ordered CaZnCo2Si1.5Ge0.5 (space group P-6m2, No. 187) / ML-DFT-r2SCAN / ε_1 at 633 nm: -1.7
Ag3Li5Pa3Y (space group P4mm, No. 99) / ML-DFT-r2SCAN / ε_1 at 633 nm: -9.3
HoMgB4 (space group P-3m1) / ML-DFT-r2SCAN / ε_1 at 633 nm: 1.7
SrMn4Au8 (space group I4/mmm) / ML-DFT-r2SCAN / ε_1 at 633 nm: -7.2
Al2Nb (space group I4/mmm, No. 139) / ML-DFT-r2SCAN / ε_1 at 633 nm: 8.1
LiMgN4Y2Zr (space group R3m, No. 160) / ML-DFT-r2SCAN / ε_1 at 633 nm: 3.5
La3ScP5 (space group P63/mcm) / ML-DFT-r2SCAN / ε_1 at 633 nm: 9.0
CuHf2Pt (space group P21/m, No. 11) / ML-DFT-r2SCAN / ε_1 at 633 nm: -2.3
FeB4 (space group P63/mmc) / ML-DFT-r2SCAN / ε_1 at 633 nm: 7.0
Te2V3 (space group I4/mmm, No. 139) / ML-r2SCAN+rVV10 / ε_1 at 633 nm: 9.5
Ge8Pd4Sr (space group I4/mmm, No. 139) / ML-DFT-r2SCAN / ε_1 at 633 nm: -6.8
As5Ge2Si3Zr3 (space group Pm-3m, No. 221) / ML-r2SCAN+rVV10 / ε_1 at 633 nm: 9.3